Estimates, from a fitted model

# ML-estimated polycrystalline bulk modulus [GPa]; ML-estimated formation enthalpy [eV/atom]; ML-estimated average atomic volume [Å^3]
Pt3S2 (platinum sulfide): 163 -0.29 16.7
C3Co4: 245 0.14 8.7
K4Ni3F10 (potassium nickel fluoride): 71 -2.7 13.6
Cd0.6Cu0.4WO4 (cadmium copper tungsten oxide): 132 -1.9 12.0
SrReO3 (strontium rhenium oxide): 176 -2.4 12.4
CsMn2GeH3O8: 44.2 -1.7 12.5
Ge6Be3Bi2O18: 95 -2.0 12.9
Tm-Al compound TmAl6: 81 -0.25 18.5